Machine-learning estimates, not calculations

Crystal & Theory & Remark & Work of separation W_sep [J/m²] \\
\hline
RuAl(110) coating on RuSi(110) & estimated r²SCAN+rVV10 & this method has passed no lab check, and failed one on pairs that react & 4.42 \\
tetragonal Nb4O5(101) deposited on rhombohedral NaScO2(10-14) & estimated r²SCAN+rVV10 & this method failed a lab check: work of separation & 1.16 \\
perovskite Ti3AlC(100) deposited on post-perovskite CaPtO3(110) & estimated r²SCAN+rVV10 & this method failed a lab check: work of separation & 5.42 \\
rhombohedral PdCoO2(0001) deposited on rhombohedral LiPb(01-12) & estimated r²SCAN+rVV10 & - & 3.12 \\
cubic YP(100) deposited on tetragonal MoO2(100) & estimated r²SCAN+rVV10 & - & 1.02 \\
orthorhombic NiGe(101) deposited on monoclinic LuTaO4(010) & estimated r²SCAN+rVV10 & this method failed a lab check: work of separation & 0.9 \\
Pm-3m YAg(100) on I4/mcm Ba3SiO5(001) & estimated r²SCAN+rVV10 & this method failed a lab check: work of separation & 1.26 \\
monoclinic Nb2Se(100) deposited on monoclinic Pt3Si(11-1) & estimated r²SCAN+rVV10 & - & 2.54 \\